To the reader: each result here is what a machine-learned model estimates the named functional would give, not a calculation or measurement. Some random noise has been added.

If you need the energy of segregation (dopant at the optimal interface site minus dopant in the semiconductor) for substitutional Mg on the Si site where ScNiSi meets Si(001) (remark: an idealized interface), ML-estimated r2SCAN gives -3.02 eV.
With ML-estimated r2SCAN, the interfacial dopant segregation energy for S on a host lattice site placed at the Pd-on-Si(001) interface (remark: an idealized interface) is -2.55 eV.
Method: ML-estimated r2SCAN; property: dopant segregation energy (best interface site relative to the semiconductor interior, negative if the interface is preferred); structure: substitutional Bi on the Si site at the boundary between Si(001) and a film of YRh2 (remark: an idealized interface); value: -1.4 eV.
If you need the dopant segregation energy (positive if the dopant prefers the semiconductor interior to every interface site) for one B atom in place of a host Ge atom at the plane of contact between NiSi2 and Ge(001) (remark: an idealized interface), ML-estimated r2SCAN gives -1.08 eV.
Going by ML-estimated r2SCAN, the interfacial dopant segregation energy for a single Co interstitial at the SiGe(001) face beneath a layer of WSi2 (remark: an idealized interface) should be about -2.0 eV.
Our ML-estimated r2SCAN estimate of the segregation energy (negative when the best interface site is more stable than a site inside the semiconductor) for YPt2 on Si(110) with P substituting for Si at the interface (remark: an idealized interface) is -1.35 eV.
Applied to In occupying one Ge site at the Ge(111) face beneath a layer of ScGe (remark: an idealized interface), ML-estimated r2SCAN gives the dopant segregation energy (positive if the dopant prefers the semiconductor interior to every interface site) as -0.4 eV.
